Surrogate-model predictions for real and hypothetical materials:

Task: estimate the ML-HSE06 result for Na3Li3Ti2F12 (P-1).
Answer: ε∞ 2.0

Task: estimate the ML-r2SCAN result for melt-quenched amorphous Ni₆₂Ti₂₂Nb₁₂Hf₄ (remark: a learned potential made the glass).
Answer: energy of formation -0.2 eV atom⁻¹